Properties predicted by machine learning for possibly hypothetical materials (not simulated directly).

crystal & method & remark & hole barrier from the first layer into the second [eV] \\
\hline
junction between InAs and Zn$_{0.1875}$Mg$_{0.8125}$S$_{0.0625}$Se$_{0.9375}$ on a (001) GaSb substrate & ML-HSE06 + SOC & this method failed a lab check & 1.43 \\
junction between InSb and AlAsSb (Sb content 93.75%) on a (001) GaSb substrate & ML-HSE06 + SOC & this method failed a lab check & 0.78 \\
junction between AlAsSb (Sb content 31.25%) and In$_{0.4375}$Ga$_{0.5625}$As$_{0.75}$Sb$_{0.25}$ on a (110) GaAs substrate & ML-HSE06 + SOC & this method failed a lab check & -0.55 \\
junction between InGaAs (In content 56.25%) and ZnCdSe (Zn content 62.5%) on a (001) InP substrate & ML-HSE06 + SOC & this method failed a lab check & 0.81 \\
junction between SiGe (Ge content 75%) and AlGaAs (Al content 37.5%) on a (110) Ge substrate & ML-HSE06 + SOC & this method failed a lab check & 0.65 \\
Al0.5625In0.4375As0.875P0.125/GaAs0.125P0.875 on GaAs(001) & ML-HSE06 + SOC & this method failed a lab check & 0.02 \\
junction between In$_{0.9375}$Ga$_{0.0625}$As$_{0.9375}$Sb$_{0.0625}$ and Al$_{0.125}$Ga$_{0.875}$As$_{0.625}$Sb$_{0.375}$ on a (110) GaP substrate & ML-HSE06 + SOC & this method failed a lab check & -0.02 \\
junction between GaAsSb (Sb content 37.5%) and GaAs on a (001) InP substrate & ML-HSE06 + SOC & this method failed a lab check & 0.18 \\